Machine-learning estimates for known or invented materials:

We ran ML-r2SCAN on orthorhombic LiGeSi<sub>3</sub>As<sub>4</sub> (Pbam) and found that its r2SCAN high-frequency relative permittivity is 9.4.